Estimates, from a fitted model

# ML-estimated total thermal conductivity [W/m·K]; ML-estimated Debye temperature [K]; ML-estimated bulk modulus [GPa]; ML-estimated volume per atom [Å^3]
Rb3Bi2I6F3: 0.309 123 16.7 35.6
Ca6PdO8: 4.20 533 118 13.43
Na5HfN3: 3.26 399 60 15.24
Bi1.73Sb0.27S3: 0.70 189 36.1 25.0
Ce2Fe12As7 [P63/m]: 2.11 323 118 14.48
SrGeAs2: 2.73 227 46.9 26.0
Ba3Hf2S7: 0.96 269 69 26.3
Ba0.05Sr0.95TiO3: 7.7 507 169 11.96
Sn2GeSe4: 0.75 182 25.1 27.0
AgCrSi3O7.84S0.16: 2.01 495 103 12.47
KAgI2: 0.409 119 16.3 36.6
Zr4MoBi2: 3.74 226 104 22.5
RbPSe2: 1.05 146 14.8 31.3
Sc2H2C [P-3m1]: 9.4 651 102 10.83
NiBi2: 17.7 158 54 23.3
Ba2SiSe4: 0.82 186 32.3 29.9
Ba0.14Sr0.86PtO3: 3.66 334 137 13.06
ScTlAg4S4: 0.305 182 53 20.9
CoSc2S4: 3.16 373 84 20.0
BaClPbBiS3: 0.57 191 33.3 27.7
Ge0.99V0.01O2: 30.1 551 119 11.22
SnAsHO4: 2.16 286 35.6 13.14
SrMgSe2: 2.69 280 49.0 25.8
Mg0.5Cr2.5O4: 8.4 633 201 10.22